- Ba₂HfGaIr₄ (No. 6): ML-r2SCAN+rVV10 Drude plasma frequency 3.04 eV
- monoclinic AsO$_5$P (Cc): ML-DFT (r2SCAN) static dielectric constant κ 7.5
- (3$\bar{1}$$\bar{2}$1)-oriented rhombohedral Cr$_4$ZnTi$_2$MgO$_{12}$ surface (R3), from the bulk band edges: ML-r2SCAN+U ionization potential 6.25 eV
- hexagonal Li$_2$O$_2$ (P6$_3$/mmc), oxygen-site chlorine: ML-hybrid DFT (HSE06) (remark: further charges may be stable) trap level E$_t$ − E$_v$ (1+/0) 0.89 eV
- Zn$_{0.25}$Cd$_{0.75}$Se/ZnTe heterostructure grown on Zn$_{0.25}$Cd$_{0.75}$Se(001): ML-HSE06 with spin–orbit coupling (remark: this method failed a lab check) E$_c$(ZnTe) - E$_c$(Zn$_{0.25}$Cd$_{0.75}$Se) 1.33 eV
- tetragonal AlFeAc$_2$O$_6$ (I$\bar{4}$): ML-DFT (r2SCAN) effective mass (holes) 2.70 m_e
- cubic Ga$_4$AsP$_3$ (P$\bar{4}$3m): ML-DFT (r2SCAN) α$_V$/3 at 300 K 5.6 ×10⁻⁶ K⁻¹
- MgUSi2Pd3Au6 (I4/mmm): ML-DFT (r2SCAN) compression modulus 134 GPa